Neural-network predictions for materials that may not exist (not first-principles results):

We ran ML-r2SCAN on SrPtAsO₆ (Pmn2₁) and found that its light transmittance τv of a 10 nm layer is 89 %.
We ran ML-r2SCAN on RhAg₃ (I4/mmm) and found that its light transmittance τv of a 10 nm layer is 23.9 %.
We ran ML-r2SCAN on MgIr2Ga5 (Immm) and found that its light transmittance τv of a 10 nm layer is 25.1 %.
When CaLa₂Ga₁₅Au₇O₁₄ (C2/m) is calculated with ML-r2SCAN, the light transmittance τv of a 10 nm layer is 51.1 %.
When Sr₂MgAu₄F₃ (P2/m) is calculated with ML-r2SCAN, the light transmittance τv of a 10 nm layer is 46.7 %.
When TaMg₂Al₅ (Ia-3d) is calculated with ML-r2SCAN, the light transmittance τv of a 10 nm layer is 16.7 %.
When BaPd₂InGe (P4/nmm) is calculated with ML-r2SCAN, the light transmittance τv of a 10 nm layer is 42.4 %.
When BaMo₂Pd₃ (P4/mmm) is calculated with ML-r2SCAN, the light transmittance τv of a 10 nm layer is 21.7 %.
We ran ML-r2SCAN on Ba2PtGa3 (Pmm2) and found that its light transmittance τv of a 10 nm layer is 44.6 %.
We ran ML-r2SCAN on V₃W₂MoB₄ (Amm2) and found that its light transmittance τv of a 10 nm layer is 18.8 %.
We ran ML-r2SCAN on YCrSi₂Pt₁₁Rh (Cmcm) and found that its light transmittance τv of a 10 nm layer is 18.8 %.
We ran ML-r2SCAN on Mg₂HfZn₆ (Immm) and found that its light transmittance τv of a 10 nm layer is 17.9 %.